Machine-learning estimates, not calculations

{"compound": "monoclinic HfO2", "space_group": "P21/c", "system": "substitutional P on the Hf site as a nearest neighbour of W at a site normally held by Hf", "method": "surrogate HSE06", "energy released by the reaction P_Hf(+1) + W_Hf(+1) → P_Hf–W_Hf(+2) [eV]": 0.31}
{"compound": "4H-SiC", "system": "Sn occupying one Si site with one Se atom in place of a host Si atom as its nearest neighbour", "method": "ML-HSE06", "binding energy (positive if they attract) (Se_Si(+2) + Sn_Si(0) → Se_Si–Sn_Si(+2)) [eV]": 0.01}